Surrogate-model predictions

ML-estimated r2SCAN+rVV10 predicts that Pmmn Cu3Sn(021) on Im-3m Fe(110) has a W_sep of 3.07 J m⁻². ML-estimated r2SCAN+rVV10 predicts that a Cu3Au (111)/TaIr3 (111) junction has a W_sep of 4.3 J m⁻². ML-estimated r2SCAN+rVV10 gives a Gd2BiO2 (101)/GdNbO4 (010) junction (remark: this method failed a lab check: work of separation) a W_sep of 0.77 J m⁻². ML-estimated r2SCAN+rVV10 predicts that a HoRh (100)/V3Sb (110) junction has a W_sep of 4.97 J m⁻². ML-estimated r2SCAN+rVV10 predicts that a Rb2S3 (010)/K3AuO (110) junction has a W_sep of 0.37 J m⁻². ML-estimated r2SCAN+rVV10 gives a BaS (100)/MgO (100) junction a W_sep of 0.46 J m⁻². ML-estimated r2SCAN+rVV10 gives a PrH2 (110)/TaAs2 (20-1) junction a W_sep of 1.85 J m⁻². ML-estimated r2SCAN+rVV10 gives a TiRu (100)/YGe (001) junction a W_sep of 3.52 J m⁻².